# ML estimates for known or invented materials

a-S$_{12}$Si$_{14}$Te$_{74}$ by an ML model of a learned potential => density 4.83 g/cm³
trigonal Tl$_3$Pd$_4$ (11-20) surface in P-3m1, No. 164 by ML-r2SCAN meta-GGA => work function 4.22 eV
a-ZrO$_2$ covered by crystalline Al$_3$MoC$_4$ by ML-r2SCAN meta-GGA (remark: a learned potential made the glass; this method failed a lab check) => effective work function 3.68 eV
orthorhombic Zn$_2$AgSr$_3$Si$_3$ (001) surface in Cmcm, No. 63 by ML-DFT-LDA => work function 2.61 eV
rhombohedral SrRb$_4$Br$_6$ (02-21) surface in R-3c, No. 167 by ML-r2SCAN+rVV10 => surface energy 0.27 J/m2
body-centered tetragonal In, dilute limit of Ti doping by ML-r2SCAN meta-GGA => heat of solution from its element 0.28 eV
monoclinic HgCu$_2$Se$_3$ in Cc, No. 9 by ML-r2SCAN+rVV10 => predicted band gap 0.00 eV
Pb2Nb7MoTe12S4 in P-6m2, (10-10) surface by ML-r2SCAN meta-GGA => surface energy 0.64 J/m2